Estimates, from a fitted model

# ML-estimated coefficient of linear thermal expansion [ppm/K]; ML-estimated formation energy [eV/atom]; ML-estimated room-temperature thermal conductivity [W/m·K]
GeHg₃S₄ | 16.0 -0.28 0.63
ScBr3 | 23.6 -1.99 1.7
Pb₀.₉₅Cd₀.₀₅Te | 20.4 -0.36 1.6
CrPbS₄ (P2₁/c, #14) | 12.3 -0.53 1.6
half-Heusler BiNdNi | 13.2 -0.79 2.4
Lu₁.₉Yb₀.₁O₃ | 7.7 -3.92 7.7
Fe₂N₀.₆₅₈C₀.₂₃₅₈Hf₀.₀₂₆₂ | 17.1 -0.06 5.3
C₂CdO₂ | 11.7 -0.76 3.0